# Approximate values from a learned model for materials that may not exist

At the ML-r2SCAN+U level, CoV<sub>3</sub>P<sub>6</sub>O<sub>24</sub> (P1) shows a K<sub>0</sub> of 63 GPa.
According to an ML model of a dielectric-dependent hybrid with spin–orbit coupling, the interface of BiLu<sub>0.25</sub>In<sub>0.75</sub>O<sub>3</sub> with LaScO<sub>3</sub>, strained to K<sub>0.5</sub>Ag<sub>0.5</sub>NbO<sub>3</sub> (001) (remark: this method failed a lab check) has an E<sub>v</sub>(BiIn<sub>0.75</sub>Lu<sub>0.25</sub>O<sub>3</sub>) - E<sub>v</sub>(LaScO<sub>3</sub>) of 0.87 eV.
At the ML-r2SCAN+rVV10 level, non-crystalline Sn–Li–O (26.7 at.% Sn, 13.2 at.% Li and 60.1 at.% O) (remark: a learned potential made the glass) shows an E of 114 GPa.
At the ML-r2SCAN meta-GGA level, AlSrGeN<sub>3</sub> (P2<sub>1</sub>) shows a static dielectric constant of 11.8.
At the ML-r2SCAN with HSE06 band edges level, Te vacancy in Sr3TeO6 (R-3) (remark: further charges may be stable) shows a (1+/0) charge transition level above the VBM of 1.97 eV.
According to ML-r2SCAN+U, SnLiAsO<sub>4</sub> (Immm) has a ΔH<sub>f</sub> of -1.66 eV atom⁻¹.
According to ML-r2SCAN meta-GGA, the Hf<sub>5</sub>Si<sub>3</sub>/ZnSe(001) contact has an interfacial energy of 0.18 J m⁻².
According to ML-r2SCAN+rVV10, 1L-MoS<sub>2</sub> in contact with Ta(110) has a work per unit area to rigidly separate the interface of 2.43 J m⁻².